Machine-learning estimates, not calculations

Be (0001) on top of Pt-terminated PtCoO2 (0001) was studied in ML-predicted r2SCAN+rVV10 (remark: this method has passed no lab check, and failed one on pairs that react), where its work of interfacial separation per unit area equals 6.18 J/m².
R-3m Sb2Te2Se(0001) on I4/mmm KrF2(101) was studied in ML-predicted r2SCAN+rVV10, where its interface separation energy equals 0.31 J/m².
Within ML-predicted r2SCAN+rVV10, Fm-3m Al(100) on P-4m2 Ga2AsP(100) [zincblende (110)] (remark: this method failed a lab check: work of separation) is found to have an interface separation energy of 1.3 J/m².
RbTbSe2 (0001) [R-3m] with a Na3OCl (100) [Pm-3m] overlayer was studied in ML-predicted r2SCAN+rVV10, where its interface separation energy equals 0.41 J/m².
Within ML-predicted r2SCAN+rVV10, P4/mmm NbIr(101) on P-3m1 MgI2(0001) (remark: this method failed a lab check: work of separation) is found to have an interface separation energy of 0.39 J/m².
Fm-3m ThN(110) on I-42d SiO2(110) was studied in ML-predicted r2SCAN+rVV10 (remark: this method failed a lab check: work of separation), where its interface separation energy equals 2.68 J/m².
Sb2Se3 (100) [Pnma] with a BiOBr (001) [P4/nmm] overlayer was studied in ML-predicted r2SCAN+rVV10, where its interface separation energy equals 0.22 J/m².
AgGaS2 (103) [I-42d] with an Ag (110) [Fm-3m] overlayer was studied in ML-predicted r2SCAN+rVV10 (remark: this method failed a lab check: work of separation), where its interface separation energy equals 1.08 J/m².
Ni2Si (001) [Pnma] with a Bi2Ir2O7 (110) [Fd-3m] overlayer was studied in ML-predicted r2SCAN+rVV10, where its interface separation energy equals 3.27 J/m².
Re (0001) [P6_3/mmc] with a Ta2N (0001) [P-31m] overlayer was studied in ML-predicted r2SCAN+rVV10, where its interface separation energy equals 6.04 J/m².
SrBr2 (100) [P4/n] with a Nb2AlC (0001) [P6_3/mmc] overlayer was studied in ML-predicted r2SCAN+rVV10 (remark: this method failed a lab check: work of separation), where its interface separation energy equals 0.98 J/m².
BaF2 (110) [Fm-3m] with a ThSe (100) [Fm-3m] overlayer was studied in ML-predicted r2SCAN+rVV10 (remark: this method failed a lab check: work of separation), where its interface separation energy equals 0.8 J/m².